Estimates, from a fitted model

# ML-estimated microhardness [GPa]; ML-estimated bulk modulus K [GPa]; ML-estimated formation enthalpy [eV/atom]
Rh0.978Ru0.026Pt0.006Ni0.0045Co0.0015As: 7.3 172 -0.52
FeC: 15 225 0.08
ZnFe2O3: 5.1 151 -1.57
B1.1Rh0.99Co0.01: 15 271 -0.41
tetragonal HfCs2 (I4/mmm): 0.56 7.1 0.18
Rh0.978Ru0.026Pt0.0048Pd0.0012Ni0.006As: 7.3 171 -0.52
Co0.81Ni0.19Sb3: 5.5 96 -0.14
CdPt2P2: 5.5 139 -0.47
Ti2SiC: 5.3 179 -0.85
Ir2Si3: 15 207 -0.60
Ti0.5Nb0.5Si: 13 169 -0.76
orthorhombic Fe0.6Ni0.4B (Pnma): 14 248 -0.34
Cr2Sn2O7: 15 222 -2.13
SrLaNaSe3: 1.6 38.9 -2.04
CdGeP5Rb5Sn: 2.3 23.5 -0.48
Zr3ON2: 16 218 -2.27